Estimates, from a fitted model

We study Sm4S3O4, whose ML-estimated volume per atom is 17.6 Å³.

We study Ti₃La₄SbClO₁₄, whose ML-estimated volume per atom is 14.0 Å³.

We study KTi₂H₉C₅O₁₂, whose ML-estimated volume per atom is 10.1 Å³.

We study Sr3Al2Sb4, whose ML-estimated volume per atom is 31 Å³.

We study Ag2H12C3S3Br2P6, whose ML-estimated volume per atom is 15.1 Å³.

We study CoCrCu₃Na₃F₁₄, whose ML-estimated volume per atom is 11.9 Å³.